Machine-learning estimates, not calculations

formula; functional; remark; work of separation W_sep [J m-2]
YNi₂(111) on a Pb₂ZrTiO₆(110) [perovskite (100)] substrate; ML-predicted r2SCAN+rVV10; this method failed a lab check: work of separation; 2.68
HfSiS(001) on a Nb₃Sn(100) substrate; ML-predicted r2SCAN+rVV10; -; 1.52
TiAl(101)/Si-terminated Mo₃Si(110) interface; ML-predicted r2SCAN+rVV10; this method has passed no lab check, and failed one on pairs that react; 3.56
Bi₂S₃(100) on a La₂O₂Se(0001) substrate; ML-predicted r2SCAN+rVV10; -; 0.54
Nb₃Sn(111) on a hexagonal Si₃N₄(0001) substrate; ML-predicted r2SCAN+rVV10; this method failed a lab check: work of separation; 3.66
VB(010) on a Na(100) substrate; ML-predicted r2SCAN+rVV10; -; 1.06
Nb₂C(201) on an In(101) substrate; ML-predicted r2SCAN+rVV10; -; 2.75
In(001) on a cubic TaN(100) substrate; ML-predicted r2SCAN+rVV10; -; 1.14
Nb(110) on a LaZn₅(101̄0) substrate; ML-predicted r2SCAN+rVV10; -; 3.06
ScAl₃(110) on a Mg₂Sn(111) substrate; ML-predicted r2SCAN+rVV10; this method failed a lab check: work of separation; 1.41
R-3c LaCuO3(01-12) on P63/mmc PdTe(10-10); ML-predicted r2SCAN+rVV10; -; 1.55
Ga(100) on an AlB2-type YSi₂(101̄1) substrate; ML-predicted r2SCAN+rVV10; -; 1.3